# Machine-learning estimates for possibly hypothetical materials (not first-principles results)

[ML-r2SCAN+rVV10] TiVS4 in bilayer form (remark: this method failed a lab check): work of separation = 0.345 J/m²
[ML-r2SCAN+rVV10] Re3Se4Br in bilayer form (remark: this method failed a lab check): work of separation = 0.334 J/m²
[ML-r2SCAN+rVV10] Ni(OH)2 in bilayer form (remark: this method failed a lab check): work of separation = 0.643 J/m²
[ML-r2SCAN+rVV10] TaMn2S3 in bilayer form (remark: this method failed a lab check): work of separation = 0.343 J/m²
[ML-r2SCAN+rVV10] MgFeTe4 in bilayer form (remark: this method failed a lab check): work of separation = 0.354 J/m²
[ML-r2SCAN+rVV10] bilayer SnI2 (remark: this method failed a lab check): work of separation = 0.186 J/m²
[ML-r2SCAN+rVV10] PbThBr6 in bilayer form (remark: this method failed a lab check): work of separation = 0.290 J/m²
[ML-r2SCAN+rVV10] NaAuCl4 in bilayer form (remark: this method failed a lab check): work of separation = 0.217 J/m²
[ML-r2SCAN+rVV10] CeTe3 in bilayer form (remark: this method failed a lab check): work of separation = 0.369 J/m²
[ML-r2SCAN+rVV10] MnTeS4 in bilayer form (remark: this method failed a lab check): work of separation = 0.316 J/m²
[ML-r2SCAN+rVV10] bilayer VOF3 (remark: this method failed a lab check): work of separation = 0.230 J/m²
[ML-r2SCAN+rVV10] Pd2PAs2 in bilayer form (remark: this method failed a lab check): work of separation = 0.468 J/m²
[ML-r2SCAN+rVV10] Ta2Te3 in bilayer form (remark: this method failed a lab check): work of separation = 0.352 J/m²
[ML-r2SCAN+rVV10] Hf2PTe2 in bilayer form (remark: this method failed a lab check): work of separation = 0.355 J/m²
[ML-r2SCAN+rVV10] bilayer ZnIn2Te4 (group 186) (remark: this method failed a lab check): work of separation = 0.282 J/m²
[ML-r2SCAN+rVV10] LuAgGe2Te6 in bilayer form (remark: this method failed a lab check): work of separation = 0.310 J/m²